Values estimated by a neural network for known or invented materials (not first-principles results):

When NaIrPtS3 (R-3m) is calculated with ML-r2SCAN, the estimated spin-orbit-corrected direct band-gap energy is 1.2 eV.
When BiAg₂AsS₄ (P2/m, No. 10) is calculated with ML-HSE06, the estimated spin-orbit-corrected direct band-gap energy is 1.2 eV.
When RbTlCl2 (R3c) is calculated with ML-HSE06, the estimated spin-orbit-corrected direct band-gap energy is 4.3 eV.
When Ba7Sr3HfO18 (Pnma) is calculated with ML-HSE06, the estimated spin-orbit-corrected direct band-gap energy is 4.5 eV.
When CsY₅S₈ (C2/m, No. 12) is calculated with ML-r2SCAN+rVV10, the estimated spin-orbit-corrected direct band-gap energy is 2.6 eV.
When WO₂F₂ (Cmcm, No. 63) is calculated with ML-HSE06, the estimated spin-orbit-corrected direct band-gap energy is 4.9 eV.
When ErV₂Ag₃Hg₆O₁₂ (P1, No. 1) is calculated with ML-r2SCAN (remark: 4f levels left out), the estimated spin-orbit-corrected direct band-gap energy is 1.6 eV.
We ran ML-r2SCAN+rVV10 on Ba₈N₅I (Pca2₁, No. 29) and found that its estimated spin-orbit-corrected direct band-gap energy is 1.0 eV.